Compound & Functional & Remark & Index of refraction at 633 nm \\
\hline
amorphous (TiO$_{2}$)$_{0.649}$(Ta$_{2}$O$_{5}$)$_{0.243}$(La$_{2}$O$_{3}$)$_{0.108}$ & ML-r2SCAN with HSE06's shift & a learned potential made the glass; this method failed a lab check & 2.226 \\
amorphous Si62Se31Al7 oxide & ML-r2SCAN with HSE06's shift & a learned potential made the glass; this method failed a lab check & 1.600 \\
amorphous Al43Ca29Si20C8 oxide & ML-r2SCAN with HSE06's shift & a learned potential made the glass; this method failed a lab check & 1.635 \\
amorphous (Ga$_{2}$O$_{3}$)$_{0.612}$(TiO$_{2}$)$_{0.347}$(La$_{2}$O$_{3}$)$_{0.041}$ & ML-r2SCAN with HSE06's shift & a learned potential made the glass; this method failed a lab check & 1.981 \\
amorphous (ZrO$_{2}$)$_{0.83}$(Al$_{2}$O$_{3}$)$_{0.17}$ & ML-r2SCAN with HSE06's shift & a learned potential made the glass; this method failed a lab check & 2.078 \\
amorphous Fe69Si23Al8 oxide & ML-r2SCAN with HSE06's shift & a learned potential made the glass; this method failed a lab check & 1.884 \\
amorphous (In$_{2}$O$_{3}$)$_{0.227}$(ZnO)$_{0.442}$(MgO)$_{0.331}$ & ML-r2SCAN with HSE06's shift & a learned potential made the glass; this method failed a lab check & 2.027 \\
amorphous Zr$_{0.63}$Hf$_{0.14}$W$_{0.15}$Al$_{0.08}$O$_{0.947}$N$_{0.775}$ & ML-r2SCAN with HSE06's shift & a learned potential made the glass; this method failed a lab check & 2.499 \\
amorphous In59P28Y13 oxynitride with 39% N & ML-r2SCAN with HSE06's shift & a learned potential made the glass; this method failed a lab check & 2.192 \\
amorphous Mo60K40 oxide & ML-r2SCAN with HSE06's shift & a learned potential made the glass; this method failed a lab check & 1.804 \\
amorphous (TiO$_{2}$)$_{0.742}$(Nb$_{2}$O$_{5}$)$_{0.258}$ & ML-r2SCAN with HSE06's shift & a learned potential made the glass; this method failed a lab check & 2.333 \\
amorphous (ZnO)$_{0.777}$(In$_{2}$O$_{3}$)$_{0.143}$(GeO$_{2}$)$_{0.08}$ & ML-r2SCAN with HSE06's shift & a learned potential made the glass; this method failed a lab check & 2.089 \\